single-layer Bi2Te3 supported on Cr (110) by ML-r²SCAN+rVV10 → work of adhesion W_adh for rigid separation 3.4 J/m2
Zr (0001) deposited on Sr-terminated orthorhombic perovskite-structured SrZrO3 (101) by ML-r²SCAN+rVV10 with HSE06 band edges → barrier height Φ_Bn 0.8 eV
PbCsSb [P6_3mc, No. 186] by ML-r²SCAN+rVV10 → heat of formation -0.4 eV per atom
a-SiO2/RaO_x/a-HfO2 (3.6×10¹⁴ Ra atoms/cm² in the interlayer) by ML-r2SCAN (remark: a learned potential made the glass; this method failed a lab check; the HfO2 is largely crystalline) → threshold voltage shift -1.12 V
Pt3Pd4Ca2 [Cmce, No. 64], (021) slab by ML-r2SCAN → work function 3.9 eV
NiAl (110) deposited on trigonal boria-structured B2O3 (01−11) by ML-r²SCAN+rVV10 with HSE06 band edges → barrier height Φ_Bn 3.3 eV
Li4Na8K2FrSb3O15 [P-1, No. 2], S_{O}, at the defect's most favorable μ limit by ML-r²SCAN with HSE06 band edges (remark: further charges may be stable) → formation energy (E_F = E_g/2) 1.7 eV
Be5Cs2AsP3 [P-3m1, No. 164] by ML-r²SCAN+rVV10 → bulk modulus K 56 GPa